Every entry in this file is a machine-learned estimate of what the listed functional would return, not a calculated or measured result. Some random noise has been added.

Note that the ML-estimated r2SCAN bulk-to-interface transfer energy (dopant energy at the best interface site minus that in the semiconductor) for substitutional Bi on the Ge site placed at the Hf5Si3-on-Ge(111) interface (remark: an idealized interface) is -1.1 eV.
Checked the ML-estimated r2SCAN best-site segregation energy for Na at an interstitial site where amorphous Tm0.9Zn0.1O1.45 meets Ge(001) (remark: an idealized interface; a learned potential made the glass) and got -3.18 eV.
[ML-estimated r2SCAN] The segregation energy per atom (most stable interface position minus a position inside the semiconductor) for one B atom in place of a host Si atom at an interface site in the TiB (relaxed from COD 9008946)/Si(001) stack (remark: an idealized interface) is -1.2 eV.
Density functional theory with ML-estimated r2SCAN puts the best-site segregation energy for the Fe interstitial at the interface of Si(110) with an overlayer of Na (bcc) (remark: an idealized interface) at -1.59 eV.
Evaluating the minimum segregation energy (interface minus semiconductor interior, at the most favourable site) for an extra Ni atom between lattice sites at the junction of Mo and Ge(111) (remark: an idealized interface) with ML-estimated r2SCAN gives -1.21 eV.
We consider Ti at an interstitial site at the buried interface of amorphous Ba0.8La0.2O1.1-covered Si(001) (remark: an idealized interface; a learned potential made the glass), for which the ML-estimated r2SCAN solute segregation energy (energy with the dopant at its preferred interface site less that with it in the semiconductor) is about 0.0 eV.
As for Ni at an interstitial site at an interface site in the amorphous In0.9P0.1O1.6/Si(001) stack (remark: an idealized interface; a learned potential made the glass), the solute segregation energy (energy with the dopant at its preferred interface site less that with it in the semiconductor) with ML-estimated r2SCAN comes out at -0.15 eV.
In the ML-estimated r2SCAN description of interstitial Al where ZrGe meets Si(001) (remark: an idealized interface), the dopant segregation energy (best interface site relative to the semiconductor interior, negative if the interface is preferred) is -3.3 eV.
The short answer is that the ML-estimated r2SCAN best-site segregation energy for interstitial Cl in the interfacial region of Zr3Si2/Ge(110) (remark: an idealized interface) is -3.1 eV.
System: substitutional In sitting between the Ti film and the Ge(001) surface (remark: an idealized interface); functional: ML-estimated r2SCAN; interface segregation energy (referenced to the dopant inside the semiconductor, negative if the best interface site attracts it): -1.0 eV.
Note that the ML-estimated r2SCAN segregation energy (final minus initial energy as the dopant leaves the semiconductor interior for the best interface site) for the Fe interstitial located at the Si(110)/ZrSi boundary (remark: an idealized interface) is -2.7 eV.
For an extra Ti atom between lattice sites sitting between the V film and the Ge(001) surface (remark: an idealized interface), ML-estimated r2SCAN gives the bulk-to-interface segregation energy as -2.7 eV.
The ML-estimated r2SCAN data give the segregation energy (minimum dopant energy over interface sites minus its energy within the semiconductor) for interstitial vanadium at the boundary between Si(111) and a film of ReSi (remark: an idealized interface) as about -1.9 eV.
